Estimated by a model fitted to DFT

[ML-r²SCAN+rVV10] film of rhodium(001) on WSi-terminated pentatungsten trisilicide (110) (remark: this method has passed no lab check, and failed one on pairs that react): ideal work of separation (W_sep) = 5.67 J m-2
[ML-r²SCAN+rVV10] I4/mcm CuAl2(211) on I4/mcm Ta2Ni(101): separation work = 4.38 J m-2
[ML-r²SCAN+rVV10] Cmcm ZrSi(001) on P6/mmm ScB2(11-20): separation work = 3.21 J m-2
[ML-r²SCAN+rVV10] Al(111) on PbWO4(101) (scheelite structure) (remark: this method failed a lab check: a work of adhesion's change between two substrates): ideal work of separation (W_sep) = 0.72 J m-2
[ML-r²SCAN+rVV10] tetragonal tin(100) grown on hexagonal zinc oxide (11-20) (remark: this method failed a lab check: work of separation): separation work = 0.93 J m-2
[ML-r²SCAN+rVV10] cubic LaMg(100) grown on rhombohedral LaCuO3(10-14): separation work = 5.73 J m-2
[ML-r²SCAN+rVV10] titanium dioxide (100) [P4_2/mnm] grown on orthorhombic strontium stannate (010): separation work = 0.68 J m-2
[ML-r²SCAN+rVV10] orthorhombic germanium monosulfide (100) grown on rhombohedral Bi2GeTe4(0001): separation work = 0.3 J m-2
[ML-r²SCAN+rVV10] trigonal tin disulfide (0001) grown on rhombohedral strontium cyanamide (11-20): separation work = 0.39 J m-2
[ML-r²SCAN+rVV10] cubic ytterbium(111) grown on hexagonal magnesium telluride (10-10) (remark: this method failed a lab check: work of separation): separation work = 0.87 J m-2
[ML-r²SCAN+rVV10] hexagonal ruthenium(0001) grown on L12 VRh3(110): separation work = 4.82 J m-2
[ML-r²SCAN+rVV10] Pn-3m Cu2O(110) on I-42m Cu2ZnGeS4(110): separation work = 1.16 J m-2
[ML-r²SCAN+rVV10] zinc-blende beryllium telluride (111)A grown on trigonal CaZn2P2(0001): separation work = 0.92 J m-2
[ML-r²SCAN+rVV10] orthorhombic ruthenium diphosphide (101) grown on orthorhombic LaOS(201): separation work = 1.22 J m-2
[ML-r²SCAN+rVV10] cubic cesium lead chloride (100) grown on spinel cobalt(II,III) oxide (100): separation work = 1.15 J m-2
[ML-r²SCAN+rVV10] P4/nmm InBi(001) on P42/nmc HfO2(001) (remark: this method failed a lab check: work of separation): separation work = 0.42 J m-2